Neural-network predictions for real and hypothetical materials (not calculations):

[ML-r2SCAN meta-GGA] La3CdAlS7 (P63), at 300 K: median speed of heat-carrying phonons = 2.32 km s⁻¹